# Estimates from a network trained on simulations for known or invented materials (not first-principles results)

With ML-r2SCAN, we obtain for Al6Pd18Se2O (R3m) a Drude plasma frequency of 2.67 eV.
Calculations on Ba8PdAu2P (P2/m) with ML-r2SCAN yield a Drude plasma frequency of 1.56 eV.
With ML-r2SCAN, we obtain for hexagonal Nb4SnB2S (P-6m2, no. 187) a Drude plasma frequency of 3.86 eV.
With ML-r2SCAN, we obtain for tetragonal La2In4Ga3Se (I41/amd, no. 141) a Drude plasma frequency of 3.74 eV.
With ML-r2SCAN, we obtain for tetragonal CaTh4P5 (I4/m, no. 87) an unscreened plasma frequency ωp from the r²SCAN functional of 3.79 eV.
Calculations on rhombohedral Sr2Ag12Al5 (R-3m, no. 166) with ML-r2SCAN yield a Drude plasma frequency of 4.03 eV.
Calculations on SrScCuGa (R3m) with ML-r²SCAN+rVV10 yield a Drude plasma frequency of 3.15 eV.
Calculations on cubic Ba2Sc15In7Pd6 (F-43m, no. 216) with ML-r2SCAN yield a Drude plasma frequency of 1.19 eV.
With ML-r2SCAN, we obtain for orthorhombic Li5Sc18Pd3Ru10 (Immm, no. 71) a Drude plasma frequency of 2.87 eV.
With ML-r2SCAN, we obtain for PdSrRu2 (P4/mmm) a Drude plasma frequency of 5.15 eV.
Calculations on tetragonal ZrMn5ZnCu5Pt12 (P4mm, no. 99) with ML-r2SCAN yield a Drude plasma frequency of 3.96 eV.
Calculations on orthorhombic Hf2MnAlPt12 (Imm2, no. 44) with ML-r2SCAN yield a Drude plasma frequency of 3.28 eV.